Machine-learning estimates for possibly hypothetical materials:

[ML-r²SCAN+rVV10] CAsOF₇ (#1): Young's modulus = 17.1 GPa
[ML-r²SCAN+rVV10] Al₄P₃Se (#121): Young's modulus = 86 GPa
[ML-r²SCAN+rVV10] Mg₂Ga₆Cu₃Sb₄Rh (#75): Young's modulus = 83 GPa
[ML-r2SCAN] La₁₄Zn₈NiGe₈ (#11): Young's modulus = 82 GPa
[ML-r2SCAN] Y3ScZn (C2/m): Young's modulus = 72 GPa
[ML-r²SCAN+rVV10] Cs₃Ga₂B₄N₄ (#156): Young's modulus = 48.9 GPa
[ML-r2SCAN] CsSiBPd (#13): Young's modulus = 39.8 GPa
[ML-r2SCAN] Y9Al9Ag3Ge7 (Pccm): Young's modulus = 144 GPa